Output of a DFT surrogate (not calculations).

Q: What does ML-r2SCAN+rVV10 with HSE06 band edges give for Fm-3m SrCl2(110) on P42/ncm AuBr(001)?
A: The valence offset (film less substrate) is -1.54 eV.

Task: estimate the ML-r2SCAN result for SrLa4Ti4O15 [#2].
Answer: static dielectric constant 83